Estimates for ideal, clean interfaces

[estimated r2SCAN+rVV10] LuPd (110) [Pm-3m] on a ZnSe (110) [F-43m] substrate (remark: this method failed a lab check: work of separation): work of interfacial separation = 1.57 J/m²
[estimated r2SCAN+rVV10] SrSn (010) [Cmcm] on a Ba2ZnBi2 (010) [Ibam] substrate (remark: this method failed a lab check: work of separation): work of interfacial separation = 0.53 J/m²